README: all listed values are machine-learned estimates of what the stated method would give and should not be cited as calculations or measurements. Some random noise has been added.

Applied to the Ga (α-gallium)/Si(110) heterointerface hosting a substitutional Bi atom (remark: an idealized interface), ML-r2SCAN gives the segregation energy (final minus initial energy as the dopant leaves the semiconductor interior for the best interface site) as -1.3 eV.
In this work, the segregation energy (minimum dopant energy over interface sites minus its energy within the semiconductor) for one Na atom in an interstitial position at the SiGe(001) face beneath a layer of Hf5Ge3 (remark: an idealized interface) at the ML-r2SCAN level is about -0.96 eV.
ML-r2SCAN puts the interface segregation energy for an extra Ti atom between lattice sites at the Si(001) face beneath a layer of Cr (remark: an idealized interface) at -2.83 eV.
At the ML-r2SCAN level, the solute segregation energy (energy with the dopant at its preferred interface site less that with it in the semiconductor) for Ga on the Ge sublattice placed at the ZrGe2-on-Ge(111) interface (remark: an idealized interface) is -0.31 eV.
System: an interstitial Ni atom at the Ge(001) face beneath a layer of Sr (remark: an idealized interface); functional: ML-r2SCAN; best-site segregation energy (interface minus semiconductor interior): -1.17 eV.
Density functional theory with ML-r2SCAN puts the bulk-to-interface transfer energy (dopant energy at the best interface site minus that in the semiconductor) for an extra Zn atom between lattice sites located at the SiGe(001)/amorphous HfO1.22N0.52 boundary (remark: an idealized interface; a learned potential made the glass) at about -1.7 eV.
Density functional theory with ML-r2SCAN puts the segregation energy (final minus initial energy as the dopant leaves the semiconductor interior for the best interface site) for an interface between Pt2Ge (Fe2P type) and Si(111) containing Pt at an interstitial site (remark: an idealized interface) at -1.6 eV.
Within the ML-r2SCAN approximation, the segregation energy (dopant energy at the best interface site minus that inside the semiconductor) for an extra Pd atom between lattice sites at the Si(111) face beneath a layer of VIr3 (remark: an idealized interface) takes the value -1.71 eV.
For reference, the ML-r2SCAN minimum segregation energy (interface minus semiconductor interior, at the most favourable site) for substitutional C on the Ge site at the interface of Pt3Si on Ge(111) (remark: an idealized interface) is about 0.3 eV.
When Zn on a host lattice site at the interface of Ge(111) with an overlayer of NiSi (MnP type) (remark: an idealized interface) is treated with ML-r2SCAN, the bulk-to-interface segregation energy is -0.6 eV.
Question: For substitutional P on the Si site in the interfacial region of Zr3Ga2 (relaxed from COD 1522710)/Si(001) (remark: an idealized interface), what is the bulk-to-interface transfer energy (dopant energy at the best interface site minus that in the semiconductor) in ML-r2SCAN? Answer: -1.0 eV.
ML-r2SCAN minimum segregation energy (interface minus semiconductor interior, at the most favourable site) for one Ta atom in an interstitial position where amorphous Y0.6B0.4O1.5 meets Si(001) (remark: an idealized interface; a learned potential made the glass): 0.28 eV.
In the case of the Hf interstitial located at the Si(001)/amorphous Sc0.8Y0.2O1.5 boundary (remark: an idealized interface; a learned potential made the glass), the segregation energy (dopant energy at the best interface site minus that inside the semiconductor) from ML-r2SCAN is -2.4 eV.
The ML-r2SCAN interfacial segregation energy (energy at the preferred interface site, taking the semiconductor interior as zero) for one Hf atom in an interstitial position at the W (bcc)/Si(110) interface (remark: an idealized interface) is -2.99 eV.
Method: ML-r2SCAN; property: solute segregation energy (energy with the dopant at its preferred interface site less that with it in the semiconductor); structure: the Ir (fcc)/SiGe(110) heterointerface hosting one H atom in an interstitial position (remark: an idealized interface); value: about -0.8 eV.
